1. BeCdSn₂P₄ (beryllium cadmium tin phosphide) [I4̄], Hᵢ: an ML model of the study of a defect (r²SCAN, against HSE06's band edges) (remark: further charges may be stable) defect formation energy for a midgap Fermi level, minimized over the allowed atomic chemical potentials 1.55 eV
2. intermetallic Li₃IrPt [P4₂/mmc]: ML-r²SCAN+rVV10 shear modulus μ 42.2 GPa